formula; functional; remark; effective work function (EWF) [eV]
film of crystalline Ti3MoN4 on a-Al2O3; ML-r²SCAN; "a learned potential made the glass; this method failed a lab check"; 3.5